Machine-learning estimates, not calculations

I4/mcm Hf2Si(001) on F-43m HfPdSn(100) was studied in surrogate r2SCAN+rVV10 (remark: this method failed a lab check: work of separation), where its interface separation energy equals 3.28 J m⁻². Within surrogate r2SCAN+rVV10, Rh(111) on NaCl(001) (rock salt structure) (remark: this method failed a lab check: a work of adhesion's change between two substrates) is found to have a work of interfacial separation per unit area of 0.51 J m⁻². BaNbO3(110) covered by ZrAl3(101) was studied in surrogate r2SCAN+rVV10, where its interface separation energy equals 1.74 J m⁻². Within surrogate r2SCAN+rVV10, a film of Re(0001) on InTaO4(−111) (remark: this method failed a lab check: a work of adhesion's change between two substrates) is found to have a work of interfacial separation per unit area of 1.54 J m⁻². Co2FeAl(111) covered by LaSn3(111) was studied in surrogate r2SCAN+rVV10, where its interface separation energy equals 2.95 J m⁻². Within surrogate r2SCAN+rVV10, TmOI(001) covered by As2O5(100) is found to have an interface separation energy of 0.28 J m⁻². Within surrogate r2SCAN+rVV10, GdGaO3(001) covered by rhombohedral GeTe(11-20) is found to have an interface separation energy of 0.62 J m⁻². Within surrogate r2SCAN+rVV10, BaSnO3(110) covered by PdCu3(110) (remark: this method failed a lab check: work of separation) is found to have an interface separation energy of 1.6 J m⁻². Fm-3m Au(110) on I4/mmm HfH2(101) was studied in surrogate r2SCAN+rVV10, where its interface separation energy equals 2.62 J m⁻². LaZn5(0001) covered by CoAl(100) was studied in surrogate r2SCAN+rVV10, where its interface separation energy equals 4.65 J m⁻². I4/mmm TiAl3(101) on Im-3m Li(111) was studied in surrogate r2SCAN+rVV10, where its interface separation energy equals 2.09 J m⁻². Within surrogate r2SCAN+rVV10, AuSn(0001) covered by Zr5Al3C(0001) is found to have an interface separation energy of 3.12 J m⁻². Na3AgO2(001) covered by ScGe2(010) was studied in surrogate r2SCAN+rVV10 (remark: this method failed a lab check: work of separation), where its interface separation energy equals 1.6 J m⁻². Within surrogate r2SCAN+rVV10, Ba3SnO(100) covered by Ag(111) is found to have an interface separation energy of 1.47 J m⁻². Within surrogate r2SCAN+rVV10, TiGe2(111) covered by TaC(100) is found to have an interface separation energy of 1.37 J m⁻². PbTi3O7(001) covered by SrO(100) was studied in surrogate r2SCAN+rVV10, where its interface separation energy equals 1.19 J m⁻².